Lu2Be2GeO7 (space group #113) by ML-HSEsol => formation energy -3.0 eV/atom